A machine-learned model estimated all of the following values to approximate the stated functional; they are not calculations or measurements. Some random noise has been added.

For the solute segregation energy (energy with the dopant at its preferred interface site less that with it in the semiconductor) of the Na_i defect at an interface site in the VSi2/Ge(111) stack (remark: an idealized interface), ML-DFT (r2SCAN) yields -0.1 eV.
What does ML-DFT (r2SCAN) give for the best-site segregation energy (interface minus semiconductor interior) of an interstitial Zr atom at the amorphous In0.8Nb0.2O1.7/Si(001) interface (remark: an idealized interface; a learned potential made the glass)? -4.4 eV.
The ML-r2SCAN+rVV10 result for the work of adhesion (energy per area to part the interface into relaxed surfaces, leaving the impurity where the energy is lower) of NbO(110) covered first with an amount of H equivalent to 0.83 ML and then with Cr(110) (remark: this method has passed no lab check, and failed one on pairs that react) is 2.4 J m⁻².
Q: What is the ML-DFT (r2SCAN) relaxed interfacial work of separation for the interface between Al3Sc(111) and Ta2C(0001) containing 11.1 atoms/nm² of Mn (remark: not checked against measurements)? A: 3.69 J m⁻².
The ML-hybrid DFT (HSE06) association energy (energy released on pairing) for neutral pair from neutral constituents for Fe on Ge's site next to S on Ge's site in diamond-cubic Ge (Fd-3m) is 2.2 eV.
Modelling P on the Ge site neighboring S on the Ge site in zinc-blende SiGe (compositionally ordered alloy) with ML-hybrid DFT (HSE06), one finds that the complex binding energy for neutral defects (positive = bound) is about 0.39 eV.
